Estimates for ideal, clean interfaces

{"formula": "Na3P (0001) on Zn2PN3 (100)", "xc": "ML-estimated r²SCAN+rVV10", "work of separation [J/m²]": 0.88}
{"formula": "Nb5Te4 (110) on Al (110)", "xc": "ML-estimated r²SCAN+rVV10", "work of separation [J/m²]": 0.84}
{"formula": "LaTe (100) on Ba2Nb5O9 (001)", "xc": "ML-estimated r²SCAN+rVV10", "work of separation [J/m²]": 1.16}
{"formula": "hexagonal La (0001) on monoclinic MoO2 (010)", "xc": "ML-estimated r²SCAN+rVV10", "work of separation [J/m²]": 2.98}
{"formula": "P63/mmc Ta2AlC(0001) on Fd-3m ZnRh2O4(111)", "xc": "ML-estimated r²SCAN+rVV10", "remark": "this method failed a lab check: work of separation", "work of separation [J/m²]": 3.92}
{"formula": "V2GaC (10-10) on fcc Co (110)", "xc": "ML-estimated r²SCAN+rVV10", "work of separation [J/m²]": 2.79}
{"formula": "Co2Al9 (001) on MgSe (100)", "xc": "ML-estimated r²SCAN+rVV10", "remark": "this method failed a lab check: work of separation", "work of separation [J/m²]": 0.81}
{"formula": "TiW (110) [bcc (110)] on TaIr3 (110)", "xc": "ML-estimated r²SCAN+rVV10", "work of separation [J/m²]": 5.83}
{"formula": "hexagonal C (0001) on Ta (110)", "xc": "ML-estimated r²SCAN+rVV10", "work of separation [J/m²]": 1.34}
{"formula": "Ru7B3 (0001) on hexagonal MoTe2 (0001)", "xc": "ML-estimated r²SCAN+rVV10", "remark": "this method failed a lab check: work of separation", "work of separation [J/m²]": 1.74}
{"formula": "TiAl (110) on Au2O3 (110)", "xc": "ML-estimated r²SCAN+rVV10", "remark": "this method failed a lab check: work of separation", "work of separation [J/m²]": 8.02}
{"formula": "film of Ru (0001) on TiAl-terminated Ti3AlN (001) (antiperovskite structure)", "xc": "ML-estimated r²SCAN+rVV10", "remark": "this method has passed no lab check, and failed one on pairs that react", "work of separation [J/m²]": 4.7}
{"formula": "FePd (101) on In (101)", "xc": "ML-estimated r²SCAN+rVV10", "work of separation [J/m²]": 2.37}
{"formula": "TbZn (100) on TbMg (100)", "xc": "ML-estimated r²SCAN+rVV10", "work of separation [J/m²]": 2.46}
{"formula": "Pt (110) on rhombohedral LaAlO3 (11-20)", "xc": "ML-estimated r²SCAN+rVV10", "remark": "this method failed a lab check: work of separation", "work of separation [J/m²]": 1.78}
{"formula": "Au (100) on Cu2CdSnTe4 (001)", "xc": "ML-estimated r²SCAN+rVV10", "remark": "this method failed a lab check: work of separation", "work of separation [J/m²]": 1.11}
{"formula": "film of Be (0001) on ZrC (001) (rock salt structure)", "xc": "ML-estimated r²SCAN+rVV10", "remark": "this method has passed no lab check, and failed one on pairs that react", "work of separation [J/m²]": 2.3}
{"formula": "WB (001) on hexagonal La (0001)", "xc": "ML-estimated r²SCAN+rVV10", "work of separation [J/m²]": 3.27}
{"formula": "Fm-3m ScB12(110) on Pm-3n Nb3Au(110)", "xc": "ML-estimated r²SCAN+rVV10", "work of separation [J/m²]": 5.41}
{"formula": "WB2 (0001) on WSe2 (0001)", "xc": "ML-estimated r²SCAN+rVV10", "remark": "this method failed a lab check: work of separation", "work of separation [J/m²]": 1.12}
{"formula": "I4/mmm MoSi2(001) on Pnma HfSi(210)", "xc": "ML-estimated r²SCAN+rVV10", "work of separation [J/m²]": 2.7}
{"formula": "Al (100) on Bi12GeO20 (110)", "xc": "ML-estimated r²SCAN+rVV10", "remark": "this method failed a lab check: work of separation", "work of separation [J/m²]": 1.55}
{"formula": "Fe (110) on SrMoO4 (001)", "xc": "ML-estimated r²SCAN+rVV10", "remark": "this method failed a lab check: work of separation", "work of separation [J/m²]": 1.3}
{"formula": "TaSb2 (20-1) on Ru2Si (010)", "xc": "ML-estimated r²SCAN+rVV10", "work of separation [J/m²]": 2.39}
{"formula": "TiGa3 (001) on ZrB12 (100)", "xc": "ML-estimated r²SCAN+rVV10", "work of separation [J/m²]": 3.82}
{"formula": "Nb(110) on OsO2(101) (rutile structure)", "xc": "ML-estimated r²SCAN+rVV10", "remark": "this method has passed no lab check, and failed one on pairs that react", "work of separation [J/m²]": 4.6}
{"formula": "R-3m PtTe(0001) on P-3m1 Li2CeP2(0001)", "xc": "ML-estimated r²SCAN+rVV10", "remark": "this method failed a lab check: work of separation", "work of separation [J/m²]": 0.69}
{"formula": "Zr (10-10) on MgH2 (110)", "xc": "ML-estimated r²SCAN+rVV10", "remark": "this method failed a lab check: work of separation", "work of separation [J/m²]": 2.27}
{"formula": "P41212 Ti5Si4(001) on P42/mnm MoO2(100)", "xc": "ML-estimated r²SCAN+rVV10", "work of separation [J/m²]": 2.44}
{"formula": "P6/mmm CoSn(0001) on Fm-3m Pb(111)", "xc": "ML-estimated r²SCAN+rVV10", "work of separation [J/m²]": 2.05}
{"formula": "AlF3 (01-12) on PtS (101)", "xc": "ML-estimated r²SCAN+rVV10", "work of separation [J/m²]": 0.38}
{"formula": "Ge (111) on La2GeI2 (0001)", "xc": "ML-estimated r²SCAN+rVV10", "work of separation [J/m²]": 0.27}